Machine-learning estimates, not calculations

| Formula | Symmetry | System | Functional | Result |
|---|---|---|---|---|
| MgO | Fm-3m | B migration by the interstitial mechanism, rock-salt, charge +1 | ML-HSE06 | migration barrier 1.73 eV |
| rutile GeO2 | - | Sb atom at an interstitial site in the +3 charge state | estimated HSE06 | migration energy 1.81 eV |
| rhombohedral LiTaO3 | - | diffusing Ge interstitials with charge -2 | ML-estimated HSE06 | energy barrier for diffusion (excluding formation) 0.9 eV |
| InP | F-43m | Nb migration by the vacancy mechanism, zinc-blende, on In's site, paired with a vacancy of In, charge -2 | ML-predicted r2SCAN | diffusion barrier 1.72 eV |
| zinc-blende GaP | - | diffusing Ta interstitials with charge +2 | ML-predicted r2SCAN | kinetic barrier to long-range diffusion 1.69 eV |
| zircon-type HfSiO4 | - | interstitial vanadium diffusion, neutral charge state | surrogate DFT-r2SCAN | migration barrier 0.84 eV |
| CdTe | F-43m | Cd-site Ca with an adjacent Cd vacancy [-2], zinc-blende | ML-estimated r2SCAN | hopping barrier for long-range diffusion 1.29 eV |
| C | Fd-3m | As_int^+1, diamond-cubic | ML-predicted HSE06 | migration barrier 4.18 eV |
| β-Si3N4 | - | C interstitial in charge state 0 | ML-predicted r2SCAN | diffusion barrier 1.13 eV |
| ZrSiO4 | I41/amd | mobile interstitial Pd [+1], zircon-type | ML-r2SCAN | energy barrier for diffusion (excluding formation) 0.41 eV |
| ZrO2 | P21/c | Zn(Zr) diffusing via V(Zr) in the -4 charge state, monoclinic | ML-estimated HSE06 | activation energy for migration 2.65 eV |
| monoclinic HfO2 | - | Si_O + V_O complex in charge state -2 | estimated HSE06 | migration barrier 3.47 eV |
| YOF (yttrium oxyfluoride) | R-3m, no. 166 | interstitial vanadium diffusion, rhombohedral, neutral | ML-estimated r2SCAN | migration barrier 1.49 eV |
| BeO | P63mc | Zr(Be) diffusing via V(Be) in charge state 0, wurtzite | estimated HSE06 | migration energy 2.5 eV |
| AlAs | F-43m | N on As moving with a neighbouring V_As with charge 0, zinc-blende | ML-estimated r2SCAN | migration barrier 2.55 eV |
| TiO2 | P42/mnm | migration of interstitial Pd, rutile, charge +3 | surrogate HSE06 | rate-limiting migration barrier 1.09 eV |
| wurtzite ZnO | - | interstitial As, q = +1 | ML-HSE06 | hopping barrier for long-range diffusion 1.08 eV |
| zinc-blende GaAs | - | Sn on interstitial sites in charge state +4 | ML-predicted r2SCAN | migration barrier 1.78 eV |
| SnO | - | S_i^0, tetragonal | ML-predicted HSE06 | long-range migration barrier 0.89 eV |
| Al2O3 | - | interstitial Ge [+2], corundum | estimated HSE06 | energy barrier for diffusion (excluding formation) 2.4 eV |
| BAs | - | interstitial C atoms, q = +2, zinc-blende | ML-predicted r2SCAN | migration energy 1.17 eV |
| YF3 | Pnma | +1 state of interstitially diffusing Co, orthorhombic | ML-predicted r2SCAN | long-range migration barrier 1.39 eV |
| silicon | - | -1 state of interstitial W | surrogate r2SCAN | energy barrier for diffusion (excluding formation) 1.48 eV |
| tetragonal SrTiO3 | - | Zn_i [0] | estimated r2SCAN | migration enthalpy 1.16 eV |
| rhombohedral LaAlO3 | - | Pt on interstitial sites, q = +2 | estimated HSE06 | long-range migration barrier 2.25 eV |
| La2O3 | P-3m1 | Co atom at an interstitial site [-1], hexagonal | ML-estimated r2SCAN | rate-limiting migration barrier 0.75 eV |
| ZnSe | F-43m | La migration by the vacancy mechanism, zinc-blende, on Zn's site, paired with a vacancy of Zn, charge -1 | ML-r2SCAN | kinetic barrier to long-range diffusion 1.81 eV |
| TiN | Fm-3m | K migration by the vacancy mechanism, rock-salt, on Ti's site, paired with a vacancy of Ti | ML-estimated r2SCAN | activation energy for migration 3.77 eV |
| In2O3 | - | interstitially diffusing Pt in the 0 charge state, bixbyite | ML-r2SCAN | kinetic barrier to long-range diffusion 1.35 eV |
| SiC | P63mc | Cu migration by the vacancy mechanism, 4H, on Si's site, paired with a vacancy of Si, charge -1 | ML-predicted r2SCAN | rate-limiting migration barrier 3.9 eV |
| AlN | P63mc | 0 state of Ti on interstitial sites, wurtzite | estimated HSE06 | hopping barrier for long-range diffusion 2.15 eV |
| fcc Pt | - | Nb on the Pt site paired with a Pt vacancy | ML-predicted r2SCAN | diffusion barrier 1.43 eV |